Estimated by a model fitted to DFT

* 4H-SiC, diffusion of the F$_{\mathrm{Si}}$-V$_{\mathrm{Si}}$ complex, neutral: ML-r2SCAN migration barrier 6.3 eV
* diamond cubic Si (Fd-3m, #227), complex formed by a substitutional Pd impurity and a Na interstitial defect: estimated HSE06 pairing energy (isolated defects minus complex) for (Pd$_{\mathrm{Si}}$–Na$_{\mathrm{i}}$)$^{+1}$ formed from Pd$_{\mathrm{Si}}^{0}$ + Na$_{\mathrm{i}}^{+1}$ 0.24 eV